Within ML-r2SCAN+rVV10, SiO2-WO3 glass (27 mol% WO3, balance SiO2) (remark: a learned potential made the glass) is found to have a modulus of elasticity of 50.2 GPa. P59Si10Ta31 glass was studied in ML-r²SCAN (remark: a learned potential made the glass; the modulus is about 15% above a fully relaxed glass's), where its modulus of elasticity equals 130 GPa. Ge17Te69Zn14 glass was studied in ML-r2SCAN+rVV10 (remark: a learned potential made the glass), where its modulus of elasticity equals 23.2 GPa. Within ML-r2SCAN+rVV10, amorphous Al90Ag10 oxide (remark: a learned potential made the glass) is found to have a modulus of elasticity of 149 GPa.